Neural-network predictions:

With ML-r2SCAN+rVV10 shifted to the HSE06 gap, we obtain for Cs3Y3ZrS8 in R-3m, No. 166 an onset of direct absorption at 1 per μm of 3.09 eV.

Calculations on Ba6IrO8 in Fm-3m, No. 225 with ML-r2SCAN shifted to the HSE06 gap yield an onset of direct absorption at 1 per μm of 1.85 eV.

Calculations on K2PtP2 in Cmcm with ML-r2SCAN+rVV10 shifted to the HSE06 gap yield an onset of direct absorption at 1 per μm of 1.52 eV.

With ML-r2SCAN+U shifted to the HSE06 gap, we obtain for NaZnInF6 in P42nm, No. 102 an onset of direct absorption at 1 per μm of 7.09 eV.

Calculations on MgMn4ZnF12 in P-1, No. 2 with ML-r2SCAN+U shifted to the HSE06 gap yield an onset of direct absorption at 1 per μm of 5.88 eV.

With ML-r2SCAN shifted to the HSE06 gap + SOC, we obtain for RhSF in R3m, No. 160 an onset of direct absorption at 1 per μm of 2.58 eV.

With ML-r2SCAN+rVV10 shifted to the HSE06 gap, we obtain for K3Rb2Na5I10 in P21/m, No. 11 an onset of direct absorption at 1 per μm of 4.71 eV.

Calculations on Hf2Ga2AgBi6Te8Au3 in I-4, No. 82 with ML-r2SCAN+rVV10 shifted to the HSE06 gap yield an onset of direct absorption at 1 per μm of 1.07 eV.

With ML-r2SCAN+rVV10 shifted to the HSE06 gap, we obtain for Sr8Sb3PBr4 in R-3m, No. 166 an onset of direct absorption at 1 per μm of 1.86 eV.

Calculations on Tl2HgSiO4 in I-42m, No. 121 with ML-r2SCAN+rVV10 shifted to the HSE06 gap yield an onset of direct absorption at 1 per μm of 2.61 eV.

Calculations on Li2Cu3IrF12 in R-3m, No. 166 with ML-r2SCAN shifted to the HSE06 gap yield an onset of direct absorption at 1 per μm of 2.39 eV.

With ML-r2SCAN shifted to the HSE06 gap, we obtain for actinium trihydride (AcH3) in P63/mmc, No. 194 an onset of direct absorption at 1 per μm of 2.73 eV.

Calculations on Al6PWO14 in Pnma, No. 62 with ML-r2SCAN shifted to the HSE06 gap yield an onset of direct absorption at 1 per μm of 2.50 eV.

With ML-r2SCAN+rVV10 shifted to the HSE06 gap, we obtain for C10H15As5Sr2GaI2 in P-1, No. 2 an onset of direct absorption at 1 per μm of 2.71 eV.

With ML-r2SCAN+rVV10 shifted to the HSE06 gap, we obtain for Pr2ZrSe5 in Pnma, No. 62 an onset of direct absorption at 1 per μm of 1.83 eV.

With ML-r2SCAN+rVV10 shifted to the HSE06 gap, we obtain for C12H11ILi2Se in P-1 an onset of direct absorption at 1 per μm of 3.75 eV.

With ML-r2SCAN+rVV10 shifted to the HSE06 gap, we obtain for C15H16O2Cu in P-1 an onset of direct absorption at 1 per μm of 3.31 eV.

Calculations on NiSc3O6 in Pa-3, No. 205 with ML-r2SCAN+U shifted to the HSE06 gap yield an onset of direct absorption at 1 per μm of 2.61 eV.

Calculations on KPa(AsO4)2 in P-3, No. 147 with ML-r2SCAN shifted to the HSE06 gap yield an onset of direct absorption at 1 per μm of 5.06 eV.

With ML-r2SCAN+rVV10 shifted to the HSE06 gap, we obtain for Na3(CO3)2 in P-1 an onset of direct absorption at 1 per μm of 2.35 eV.

With ML-r2SCAN shifted to the HSE06 gap, we obtain for Sr2O(O3) in P42, No. 77 an onset of direct absorption at 1 per μm of 5.30 eV.

Calculations on FeO6 in R3c with ML-r2SCAN+U+rVV10 shifted to the HSE06 gap yield an onset of direct absorption at 1 per μm of 2.37 eV.

With ML-r2SCAN+rVV10 shifted to the HSE06 gap, we obtain for NaLiGeF6 in P312 an onset of direct absorption at 1 per μm of 9.11 eV.

Calculations on Ca5GeP2 in Cc, No. 9 with ML-r2SCAN shifted to the HSE06 gap yield an onset of direct absorption at 1 per μm of 1.25 eV.

With ML-r2SCAN shifted to the HSE06 gap, we obtain for RbKC4N6 in C2/c, No. 15 an onset of direct absorption at 1 per μm of 6.11 eV.

With ML-r2SCAN shifted to the HSE06 gap, we obtain for Rb2SrPH in Cmcm, No. 63 an onset of direct absorption at 1 per μm of 2.30 eV.

With ML-r2SCAN+rVV10 shifted to the HSE06 gap, we obtain for Na2TlSbBr6 in R-3 an onset of direct absorption at 1 per μm of 2.97 eV.

Calculations on Eu3Ta2O8 in R-3m, No. 166 with ML-r2SCAN shifted to the HSE06 gap yield an onset of direct absorption at 1 per μm of 2.02 eV.

Calculations on Be6Si2Se5S5 in Cmc21, No. 36 with ML-r2SCAN shifted to the HSE06 gap + SOC yield an onset of direct absorption at 1 per μm of 3.87 eV.

Calculations on SrTe3Mo3W3O26 in Pc, No. 7 with ML-r2SCAN shifted to the HSE06 gap yield an onset of direct absorption at 1 per μm of 3.45 eV.

With ML-r2SCAN shifted to the HSE06 gap, we obtain for La2Zr3As5Ir5 in F-43m, No. 216 an onset of direct absorption at 1 per μm of 0.98 eV.

With ML-r2SCAN shifted to the HSE06 gap, we obtain for Ra3HfTi2O9 in P1, No. 1 an onset of direct absorption at 1 per μm of 4.22 eV.